A fitted model's guesses for real and hypothetical materials (not calculations):

1. orthorhombic Zn₅PdRa₆ (Cmmm, #65): ML-r2SCAN hyperbolic window width 0.000 eV
2. orthorhombic Sn₃Ga₃Sr (Pmmn, #59): ML-r2SCAN hyperbolic window width 0.000 eV
3. orthorhombic Ga₉Zn₂La₃ (Immm, #71): ML-r2SCAN hyperbolic window width 0.000 eV
4. SrNb3S6 (P63/mcm): ML-r2SCAN hyperbolic window width 0.324 eV
5. Ca6Ir2As (Immm): ML-r2SCAN hyperbolic window width 0.000 eV
6. orthorhombic Y₃V₅N (Cmcm, #63): ML-r2SCAN hyperbolic window width 0.000 eV
7. tetragonal In₄Cd₂Sr₃Ge₆As₆ (I4̄m2, #119): ML-r²SCAN+rVV10 hyperbolic window width 0.009 eV
8. tetragonal Ag₂Se (P42₁2, #90): ML-r2SCAN hyperbolic window width 0.000 eV
9. Cr12PtSi3 (Pmmm): ML-r2SCAN hyperbolic window width 0.000 eV
10. orthorhombic NiCaBa (Pnma, #62): ML-r2SCAN hyperbolic window width 0.000 eV
11. hexagonal Fe₄Mg₆La (P6̄m2, #187): ML-r2SCAN hyperbolic window width 0.000 eV
12. monoclinic RhNi₂Se₆ (C2/m, #12): ML-r²SCAN+rVV10 hyperbolic window width 0.000 eV
13. Tl2As3S (P4mm): ML-r2SCAN hyperbolic window width 0.390 eV
14. Y2NbPt4Ge3 (P-4m2): ML-r2SCAN hyperbolic window width 0.000 eV
15. monoclinic Au₉Zn (C2/m, #12): ML-r2SCAN hyperbolic window width 0.000 eV
16. orthorhombic AlSc₃Ba (Cmm2, #35): ML-r2SCAN hyperbolic window width 0.000 eV
17. rhombohedral YLaTeSe (R3m, #160): ML-r²SCAN+rVV10 hyperbolic window width 0.000 eV
18. trigonal GaPt₅ (P3m1, #156): ML-r2SCAN hyperbolic window width 0.000 eV
19. orthorhombic ZnMg₄Sr (Pmma, #51): ML-r2SCAN hyperbolic window width 0.000 eV
20. orthorhombic Au₆RhMn₂ (Cmcm, #63): ML-r2SCAN hyperbolic window width 0.000 eV
21. rhombohedral Pd₈As₃PS₃ (R3̄m, #166): ML-r²SCAN+rVV10 hyperbolic window width 0.000 eV
22. orthorhombic AlCoMg₃ (Cmcm, #63): ML-r2SCAN hyperbolic window width 0.000 eV
23. hexagonal Ni₂Ta₃Hf (P6/mmm, #191): ML-r2SCAN hyperbolic window width 0.000 eV
24. trigonal Sn₅Ga₅Mg₆Y₅ (P3̄1m, #162): ML-r2SCAN hyperbolic window width 0.000 eV
25. SrZr2InGe (P4/nmm): ML-r2SCAN hyperbolic window width 0.029 eV
26. orthorhombic LuSc₂Si₃Pt₅ (Pbcm, #57): ML-r2SCAN hyperbolic window width 0.000 eV
27. hexagonal Au₅Ca₄Ge₃ (P6̄m2, #187): ML-r2SCAN hyperbolic window width 0.038 eV
28. rhombohedral Pt₂ZnBe₆Mn₂Ba (R3̄m, #166): ML-r2SCAN hyperbolic window width 0.000 eV
29. monoclinic GaZn₂Ba₃ (C2/c, #15): ML-r2SCAN hyperbolic window width 0.000 eV
30. tetragonal GaRh₉Zr₂ (P4/mmm, #123): ML-r2SCAN hyperbolic window width 0.000 eV
31. rhombohedral OsRhMoV (R3̄m, #166): ML-r2SCAN hyperbolic window width 0.000 eV
32. hexagonal Ag₂Be₃₉ScNd₃B₂ (P6̄m2, #187): ML-r2SCAN hyperbolic window width 0.000 eV